Properties predicted by machine learning for materials that may not exist (not first-principles results):

Calculations on Nb2Sn2Sb3F23 in #62 with ML-r2SCAN+rVV10 shifted to the HSE06 gap yield a real part of the refractive index for E ∥ c at 589 nm of 1.72.

Calculations on K2LiCuTe2 in #72 with ML-r2SCAN shifted to the HSE06 gap yield a real part of the refractive index for E ∥ c at 589 nm of 2.52.

Calculations on Na2GaAlS4 in #82 with ML-r2SCAN shifted to the HSE06 gap yield a real part of the refractive index for E ∥ c at 589 nm of 2.08.

Calculations on Ba5Cr3O12Cl in #28 with ML-r2SCAN+U shifted to the HSE06 gap yield a real part of the refractive index for E ∥ c at 589 nm of 1.98.

With ML-r2SCAN+U shifted to the HSE06 gap, we obtain for TiAl2O4 in #74 a real part of the refractive index for E ∥ c at 589 nm of 2.13.

Calculations on RaCaNb2O7 in #71 with ML-r2SCAN shifted to the HSE06 gap yield a real part of the refractive index for E ∥ c at 589 nm of 2.17.

With ML-r2SCAN shifted to the HSE06 gap, we obtain for CeBe2H7 in #92 a real part of the refractive index for E ∥ c at 589 nm of 2.09.

Calculations on Ga2SiS in #122 with ML-r2SCAN+rVV10 shifted to the HSE06 gap yield a real part of the refractive index for E ∥ c at 589 nm of 3.64.

Calculations on Ca2ZnO3 in Immm with ML-r2SCAN shifted to the HSE06 gap yield a real part of the refractive index for E ∥ c at 589 nm of 1.96.

Calculations on LiAlH4 in #30 with ML-r2SCAN shifted to the HSE06 gap yield a real part of the refractive index for E ∥ c at 589 nm of 1.89.

Calculations on MgSiHgBi2S7 in Pc with ML-r2SCAN shifted to the HSE06 gap yield a real part of the refractive index for E ∥ c at 589 nm of 2.93.

Calculations on RbKPaCl6 in #163 with ML-r2SCAN+rVV10 shifted to the HSE06 gap yield a real part of the refractive index for E ∥ c at 589 nm of 1.58.

Calculations on NaSr2GaBr6 in #146 with ML-r2SCAN shifted to the HSE06 gap+SOC yield a real part of the refractive index for E ∥ c at 589 nm of 1.86.

With ML-r2SCAN shifted to the HSE06 gap, we obtain for NaSrBa2F7 in Imma a real part of the refractive index for E ∥ c at 589 nm of 1.48.

With ML-r2SCAN+rVV10 shifted to the HSE06 gap, we obtain for Si2GeBi2S2O7 in P21/c a real part of the refractive index for E ∥ c at 589 nm of 2.25.

With ML-r2SCAN+rVV10 shifted to the HSE06 gap, we obtain for Rb10Sn18 in #14 a real part of the refractive index for E ∥ c at 589 nm of 4.13.

With ML-r2SCAN+rVV10 shifted to the HSE06 gap, we obtain for Mn2VS3 in #8 a real part of the refractive index for E ∥ c at 589 nm of 3.24.

With ML-r2SCAN shifted to the HSE06 gap, we obtain for ZnP2N4 in R-3 a real part of the refractive index for E ∥ c at 589 nm of 2.06.

With ML-r2SCAN shifted to the HSE06 gap, we obtain for BaGaBr5 in #19 a real part of the refractive index for E ∥ c at 589 nm of 1.91.

Calculations on CsK2InI6 in R3 with ML-r2SCAN+rVV10 shifted to the HSE06 gap yield a real part of the refractive index for E ∥ c at 589 nm of 1.95.

Calculations on Al5As3Te3 in #65 with ML-r2SCAN shifted to the HSE06 gap yield a real part of the refractive index for E ∥ c at 589 nm of 3.14.

With ML-r2SCAN shifted to the HSE06 gap, we obtain for KAl(SeO4)2 in R-3m a real part of the refractive index for E ∥ c at 589 nm of 1.66.

Calculations on Mn3Bi2Cr12S24 in #38 with ML-r2SCAN shifted to the HSE06 gap yield a real part of the refractive index for E ∥ c at 589 nm of 3.72.

With ML-r2SCAN shifted to the HSE06 gap, we obtain for Ba2Y2CuPtO8 in #62 a real part of the refractive index for E ∥ c at 589 nm of 2.23.